Machine-learning estimates, not calculations

Within ML-estimated HSE, Hf-site Mn adjacent to Hf-site Re in monoclinic HfO2 (remark: shallow levels aren't counted) is found to have a transition level above valence band (+3/+2) of 1.28 eV.